Estimates for ideal, clean interfaces

Formula & Functional & Remark & Result \\
\hline
hexagonal Tm (0001) on top of tetragonal V$_{8}$N (100) & ML-predicted r2SCAN+rVV10 & - & work of interfacial separation 3.8 J m-2 \\
tetragonal Y$_{2}$BiO$_{2}$ (001) on top of cubic Be$_{2}$C (111) & ML-predicted r2SCAN+rVV10 & this method failed a lab check: work of separation & work of interfacial separation 1.1 J m-2 \\
P63/mmc Er(0001) on Pm-3m LaPd3(100) & ML-predicted r2SCAN+rVV10 & - & work of interfacial separation 4 J m-2 \\
cubic Au (111) on top of orthorhombic Cu$_{3}$PSe$_{4}$ (010) & ML-predicted r2SCAN+rVV10 & this method failed a lab check: work of separation & work of interfacial separation 0.9 J m-2 \\
orthorhombic Mo$_{2}$C (010) on top of hexagonal BeO (0001)B & ML-predicted r2SCAN+rVV10 & this method failed a lab check: work of separation & work of interfacial separation 1.7 J m-2 \\
Cmcm ScSi(111) on R-3m RbLaO2(10-14) & ML-predicted r2SCAN+rVV10 & this method failed a lab check: work of separation & work of interfacial separation 0.8 J m-2 \\
trigonal HfTe$_{2}$ (0001) on top of orthorhombic ScGe (111) & ML-predicted r2SCAN+rVV10 & - & work of interfacial separation 0.6 J m-2 \\
cubic Mo$_{3}$Ga (110) on top of cubic SrTiO$_{3}$ (110) & ML-predicted r2SCAN+rVV10 & this method failed a lab check: work of separation & work of interfacial separation 2 J m-2 \\
tetragonal Cu$_{2}$HgGeS$_{4}$ (110) on top of tetragonal Sr$_{2}$TiO$_{4}$ (001) & ML-predicted r2SCAN+rVV10 & - & work of interfacial separation 0.6 J m-2 \\
tetragonal TiAl$_{3}$ (101) on top of tetragonal TiAl (101) & ML-predicted r2SCAN+rVV10 & - & work of interfacial separation 3.2 J m-2 \\
Fm-3m ThN(111) on Pmc21 AlInN2(010) [wurtzite (10-10)] & ML-predicted r2SCAN+rVV10 & this method failed a lab check: work of separation & work of interfacial separation 3.2 J m-2 \\
P-3m1 HfTe2(0001) on Fd-3m YPt2(110) & ML-predicted r2SCAN+rVV10 & - & work of interfacial separation 1.1 J m-2 \\
tetragonal Ni$_{3}$P (110) on top of tetragonal InGaSb$_{2}$ (112) [zincblende (110)] & ML-predicted r2SCAN+rVV10 & this method failed a lab check: work of separation & work of interfacial separation 1.4 J m-2 \\
hexagonal Ti$_{2}$InN (0001) on top of rhombohedral CaCN$_{2}$ (11$\bar{2}$0) & ML-predicted r2SCAN+rVV10 & this method failed a lab check: work of separation & work of interfacial separation 1.3 J m-2 \\
cubic LuIr$_{2}$ (110) on top of tetragonal MnPd (110) & ML-predicted r2SCAN+rVV10 & - & work of interfacial separation 3.8 J m-2 \\
Sr (111)–NaF (110) (rock salt type) interface & ML-predicted r2SCAN+rVV10 & this method failed a lab check: a work of adhesion's change between two substrates & work of separation (WoS) 0.6 J m-2 \\
Zr (0001)–PtCoO$_{2}$ (11$\bar{2}$0) (delafossite type) interface & ML-predicted r2SCAN+rVV10 & this method has passed no lab check, and failed one on pairs that react & work of separation (WoS) 5 J m-2 \\
tetragonal Cu$_{2}$CdGeTe$_{4}$ (001) on top of tetragonal Ba$_{2}$SnO$_{4}$ (001) & ML-predicted r2SCAN+rVV10 & - & work of interfacial separation 0.7 J m-2 \\
Ru (0001)–SiO$_{2}$ (100) (rutile structure) interface & ML-predicted r2SCAN+rVV10 & this method failed a lab check: a work of adhesion's change between two substrates & work of separation (WoS) 0.5 J m-2 \\
orthorhombic BaPd (010) on top of hexagonal PrBr$_{3}$ (11$\bar{2}$0) & ML-predicted r2SCAN+rVV10 & this method failed a lab check: work of separation & work of interfacial separation 0.5 J m-2 \\
hexagonal Cd (10$\bar{1}$1) on top of orthorhombic LaRh (010) & ML-predicted r2SCAN+rVV10 & - & work of interfacial separation 1.8 J m-2 \\
orthorhombic CuTe (001) on top of hexagonal YGa$_{2}$ (11$\bar{2}$0) & ML-predicted r2SCAN+rVV10 & - & work of interfacial separation 0.9 J m-2 \\
cubic TiRu (100) on top of orthorhombic Hf$_{3}$AlN (001) & ML-predicted r2SCAN+rVV10 & - & work of interfacial separation 5.3 J m-2 \\
Pm-3n Nb3Sn(100) on Fm-3m BaS(100) & ML-predicted r2SCAN+rVV10 & this method failed a lab check: work of separation & work of interfacial separation 1 J m-2 \\